Machine-learning estimates, not calculations

Compound & Theory & Remark & Work of interfacial separation [J m⁻²] \\
\hline
Pnma Pt2Ge3(100) on Pnnm RuSb2(110) & ML-predicted r²SCAN+rVV10 & this method failed a lab check: work of separation & 1.63 \\